Estimates for ideal, clean interfaces

| Compound | Theory | Remark | Work of separation [J/m²] |
|---|---|---|---|
| Im-3m Ir3Ge7(100)/Fm-3m SrS(100) interface | ML-r²SCAN+rVV10 | this method failed a lab check: work of separation | 0.9 |
| Pm-3m FeRh(110) on Fm-3m HoAs(100) | ML-r²SCAN+rVV10 | - | 2.3 |
| Ibam V6Si5(010)/Fm-3m KI(100) interface | ML-r²SCAN+rVV10 | this method failed a lab check: work of separation | 0.47 |
| P-42_1c Pd4S(110)/Pnma BiF3(100) interface | ML-r²SCAN+rVV10 | this method failed a lab check: work of separation | 1.01 |
| I4/mmm In(110)/Pm-3m LaCd(100) interface | ML-r²SCAN+rVV10 | - | 2.01 |
| I4/mmm TiGa3(112) on Pnma Ca2Sn(001) | ML-r²SCAN+rVV10 | this method failed a lab check: work of separation | 1.51 |
| Pm-3n Nb3Te(100)/P2_1/c Sr2B2O5(001) interface | ML-r²SCAN+rVV10 | this method failed a lab check: work of separation | 1.43 |
| P6_3/mmc Ti2GaN(10-11)/P6/mmm SrPd5(0001) interface | ML-r²SCAN+rVV10 | - | 3.9 |
| RuAl(110)/PbWO4(001) (scheelite type) | ML-r²SCAN+rVV10 | this method failed a lab check: a work of adhesion's change between two substrates | 1.13 |
| Pnna GeAsSe(001)/P6_3/mmc BaAgSb(10-10) interface | ML-r²SCAN+rVV10 | - | 0.57 |
| Pna2_1 BiInO3(010)/Pnma LaYO3(100) interface | ML-r²SCAN+rVV10 | - | 2.27 |
| Im-3m Na(110) on I-42d CuGaS2(110) | ML-r²SCAN+rVV10 | this method failed a lab check: work of separation | 1.11 |
| Pm-3m LaSn3(110)/P4/mmm NbIr(100) interface | ML-r²SCAN+rVV10 | - | 3.36 |
| C2/m TaSb2(001) on Im-3m Li(110) | ML-r²SCAN+rVV10 | - | 2.19 |
| Pm-3n V3Si(110)/Cmcm CaAg(001) interface | ML-r²SCAN+rVV10 | - | 2.29 |
| Cmcm Pd3Te2(110) on Pmn21 Cu2CdSiSe4(010) | ML-r²SCAN+rVV10 | this method failed a lab check: work of separation | 0.73 |